{"compound": "Mg2Sn3O8", "space_group": "P63mc", "system": "(21-30) surface", "method": "ML-r2SCAN", "surface energy γ [J m⁻²]": 1.34}